GaAl2P3(11-20) surface [P3m1]
functional: ML-r2SCAN
ionization energy: 5.8 eV

Pd3Pt on amorphous SiO2
functional: ML-r2SCAN
remark: a learned potential made the glass
unrelaxed work of separation: 0.4 J/m²

I-4 Ni3P(110) on Fddd Sc2Se3(001)
functional: ML-r2SCAN+rVV10 with HSE06 band edges
remark: this method failed a lab check
electron barrier: 0.4 eV

CsCuHfS3 [Cmcm]
functional: ML-r2SCAN and r2SCAN+rVV10
electronic permittivity: 6.5